Machine-learning estimates, not calculations

We ran ML-r2SCAN+rVV10 on a film of KCuO₂(110) on cubic PbTiO₃(110) and found that its work of interfacial separation is 0.68 J m-2.
We ran ML-r2SCAN+rVV10 on a film of CoSn₂(100) on Sc₃InN(111) and found that its work of interfacial separation is 2.2 J m-2.
When P42/mnm CrO2(110) on I-42d CuGaSe2(101) is calculated with ML-r2SCAN+rVV10 (remark: this method failed a lab check: work of separation), the work of interfacial separation is 1.13 J m-2.
We ran ML-r2SCAN+rVV10 on a film of InSe(0001) [P6₃/mmc] on Bi₂O₂S(021) and found that its work of interfacial separation is 0.26 J m-2.
We ran ML-r2SCAN+rVV10 on a film of ZrSe₃(001) on Pb₂OClF(111) and found that its work of interfacial separation is 0.3 J m-2.
We ran ML-r2SCAN+rVV10 on a film of Ta₂Si(211) on LiCl(100) (remark: this method failed a lab check: work of separation) and found that its work of interfacial separation is 0.42 J m-2.
When a film of TiAl(101) on B₆O(011̄2) is calculated with ML-r2SCAN+rVV10 (remark: this method failed a lab check: work of separation), the work of interfacial separation is 3.81 J m-2.
When a film of Co₂MnSn(100) on ZrCoBi(100) is calculated with ML-r2SCAN+rVV10 (remark: this method failed a lab check: work of separation), the work of interfacial separation is 3.5 J m-2.